Output of a DFT surrogate for materials that may not exist (not simulated directly).

1. Mo2B contact on CdZnTe2(001): ML-DFT-r2SCAN interface energy per unit area 1.67 J/m^2
2. ZrTe3 contact on ZnTe(110): ML-DFT-r2SCAN interface energy per unit area 0.53 J/m^2
3. PdCoO2 on GaAs(001): ML-DFT-r2SCAN interface energy per unit area -1.77 J/m^2
4. W2B contact on ZnSe(110): ML-DFT-r2SCAN interface energy per unit area 2.22 J/m^2
5. Sc3RuC4 on β-Ga2O3(010): ML-DFT-r2SCAN interface energy per unit area -1.40 J/m^2
6. Nb4N5 on Ga2AsSb(110): ML-DFT-r2SCAN interface energy per unit area 1.58 J/m^2
7. Hf2Au contact on diamond(111): ML-DFT-r2SCAN interface energy per unit area 2.44 J/m^2
8. CaAl2 on GaN(000-1): ML-DFT-r2SCAN interface energy per unit area -0.34 J/m^2
9. TaCr2 on Ga2AsP(001): ML-DFT-r2SCAN interface energy per unit area 0.92 J/m^2
10. Nb3Ge contact on GaP(001): ML-DFT-r2SCAN interface energy per unit area 0.25 J/m^2
11. CoAl contact on InGaP2(001): ML-DFT-r2SCAN interface energy per unit area 1.13 J/m^2
12. VPd2 contact on H-terminated diamond(111): ML-DFT-r2SCAN interface energy per unit area 0.60 J/m^2